| crystal | symmetry | theory | E [GPa] |
|---|---|---|---|
| Sr3PtAl10O20 | C2/m | ML-DFT (r2SCAN) | 180 |
| rhombohedral Al2Ti5N3 | R-3m | ML-DFT (r2SCAN) | 327 |
| cubic LuCoTe | F-43m | ML-DFT (r2SCAN) | 166 |
| hexagonal Pa2HfSiMg2 | P63/mmc | ML-DFT (r2SCAN) | 122 |
| orthorhombic NpRhGe | Pnma | ML-DFT (PBEsol) | 128 |
| tetragonal Y5Ru4Cu | P4/mmm | ML-DFT (r2SCAN) | 119 |
| monoclinic Mg3Br2F8 | C2/m | ML-r2SCAN+U | 48.7 |
| KCsBiSnO6 | F-43m | ML-DFT (r2SCAN) | 149 |
| cubic Sr3ZnSe4 | P-43m | ML-r2SCAN+rVV10 | 21.5 |
| CaLa2Zn9 | R-3m | ML-DFT (r2SCAN) | 62 |
| B3S3Br3 | P21/c | ML-r2SCAN+rVV10 | 19.6 |
| Er2Zn2In | P4/mbm | ML-DFT (r2SCAN) | 103 |
| orthorhombic SrY2Zn4Sn4 | Immm | ML-DFT (r2SCAN) | 90 |
| monoclinic LaCoIn | C2/m | ML-DFT (r2SCAN) | 80 |
| monoclinic Te2SiO6 | C2/c | ML-DFT (r2SCAN) | 45.7 |
| trigonal Sr2Ag6Mg | P-3m1 | ML-DFT (r2SCAN) | 38.4 |